At the ML-r²SCAN level, Fe₅PdIr₆ intermetallic (C2/m, no. 12) shows a magnetisation of 0.004 T.
At the ML-r²SCAN+rVV10 level, I4/mcm CuAl2(211) on R-3 In6WO12(12-3-1), fit 2 shows an interface dipole of 0.20 eV.
According to ML-r²SCAN, ytterbium zinc germanide (YbZn₂Ge₂) (I4/mmm, no. 139) has a width of hyperbolic range of 0.000 eV.
At the ML-r²SCAN+rVV10 level, rubidium yttrium zinc telluride (RbYZnTe₃) (Cmcm, no. 63) (temperature: 300 K) shows a frequency below which heat is carried (50%) of 34.6 cm-1.
At the ML-r²SCAN level, AuNiSn₂ intermetallic (P2/m, no. 10) shows a mean sound speed of 2.16 km/s.
According to ML-r²SCAN+U, copper platinum oxide (CuPtO₂) (Cmme, no. 67) has a zero point energy of 64.6 meV/atom.
At the ML-r²SCAN level, BiGaO3 (Pnma) shows a Young's modulus of 202 GPa.
At the ML-DD-r²SCANH with spin-orbit coupling level, CO₃Ra (Pmmn, no. 59) shows an excess of the least direct gap over the band gap by DD-r2SCANH of 0.066 eV.
According to ML-r²SCAN+rVV10, Be₃S₄Se₂Zn₃ (Cc, no. 9) has an estimated least direct gap of 3.44 eV.
At the ML-r²SCAN+rVV10 level, Sb₄Se₃ (R3̄m, no. 166) shows an interband ε2 (1 eV) of 19.7.
At the ML-r²SCAN+rVV10 level, Bi₃Cl₆MoO₆ (P6̄m2, no. 187) shows a formation energy with spin-orbit coupling of -1.30 eV/atom.
At the ML-r²SCAN level, lead cadmium oxide (PbCdO₂) (C2/c, no. 15) shows a strongest infrared line of 244 cm-1.
At the ML-r²SCAN+rVV10 level, P₂SSeSi₂Ta (Pnma, no. 62) shows a hydrostatic bulk modulus of 31 GPa.
According to ML-r²SCAN + spin-orbit coupling, platinum zirconium oxide (PtZrO₄) (I4₁md, no. 109) has a r2SCAN gap with the coupling of 1.34 eV.
According to ML-r²SCAN, Hf₃O₃₂SiSr₂₄ (Pm3̄m, no. 221) has a mean phonon frequency of 259 cm-1.
According to ML-r²SCAN, CoHfNiScSn₂ (P4₂nm, no. 102) has a highest phonon frequency of 264 cm-1.
At the ML-r²SCAN level, Mg₂InAu₉ intermetallic (P4/mmm, no. 123) shows a states at Fermi level with spin-orbit coupling of 0.306 per eV per atom.
According to ML-r²SCAN, SrCo2O4 (Pmmn) has a largest atomic moment of 1.76 μB.
At the ML-HSE level, Zn(AsF6)F (Imma) shows a refractive index of 1.390.
At the ML-r²SCAN level, Mn₂NiPt₆ intermetallic (Fmmm, no. 69) shows a resistivity times mean free path along worst axis of 14.2 ×10⁻¹⁶ Ω m².
According to ML-r²SCAN, Zr5Se2S2 (C2/m) has an elastic constant (C13) of 76 GPa.
According to ML-r²SCAN shifted to the HSE06 gap + spin-orbit coupling, ordered Ca₂Sn₀.₇₅Ge₀.₂₅ (Pm3̄m, no. 221) has an onset of direct absorption at 1 per μm of 0.61 eV.
At the ML-GGA-PBEsol level, LiCaZnAl intermetallic (Pmma, no. 51) shows a density of 2.90 g/cm³.
According to ML-r²SCAN, AsC₄Mn₃Re₂ (Pmmn, no. 59) has a Young's modulus of 306 GPa.